# Approximate values from a learned model for materials that may not exist

ML-DFT (r2SCAN) run on tetragonal MgHf2Sn (P4/mmm, No. 123) finished: plasma frequency = 4.22 eV
ML-DFT (r2SCAN) run on tetragonal Ti2Ir2Sn (P4/mbm, No. 127) finished: plasma frequency = 2.95 eV
ML-DFT (r2SCAN) run on hexagonal TaNbN2 (P6_3/mmc, No. 194) finished: plasma frequency = 1.70 eV
ML-DFT (r2SCAN) run on orthorhombic Lu3Ir2Ga2 (Pbcm, No. 57) finished: plasma frequency = 2.12 eV
ML-DFT (r2SCAN) run on hexagonal AcGa2 (P6/mmm, No. 191) finished: plasma frequency = 3.89 eV
ML-r2SCAN+rVV10 run on tetragonal LaYPt (I4mm, No. 107) finished: plasma frequency = 3.95 eV
ML-r2SCAN+rVV10 run on tetragonal Ca3La2Sc4O6 (P4/m, No. 83) finished: plasma frequency = 2.28 eV
ML-DFT (r2SCAN) run on tetragonal RuNi9Al2 (P4/mmm, No. 123) finished: plasma frequency = 3.53 eV